{"formula": "(La,Li)O_x-inserted amorphous SiO2/HfO2 (inserted cations: 50% La, 50% Li)", "xc": "ML-DFT-r2SCAN", "remark": "a learned potential made the glass; this method failed a lab check; the HfO2 is largely crystalline", "threshold shift [V]": -0.79}
{"formula": "(Ba,Th)O_x-inserted amorphous SiO2/HfO2 (inserted cations: 50% Ba, 50% Th)", "xc": "ML-DFT-r2SCAN", "remark": "a learned potential made the glass; this method failed a lab check; the HfO2 is largely crystalline", "threshold shift [V]": -0.94}
{"formula": "(Sc,Pb)O_x-inserted amorphous SiO2/HfO2 (inserted cations: 75% Sc, 25% Pb)", "xc": "ML-DFT-r2SCAN", "remark": "a learned potential made the glass; this method failed a lab check; the HfO2 is largely crystalline", "threshold shift [V]": -0.34}
{"formula": "(B,Gd)O_x-inserted amorphous SiO2/HfO2 (inserted cations: 75% B, 25% Gd)", "xc": "ML-DFT-r2SCAN", "remark": "a learned potential made the glass; this method failed a lab check; the HfO2 is largely crystalline", "threshold shift [V]": -0.26}